| formula | space group | functional | bulk modulus B0 [GPa] |
|---|---|---|---|
| Mg5Au2 | Ibam | ML-DFT (r2SCAN) | 63 |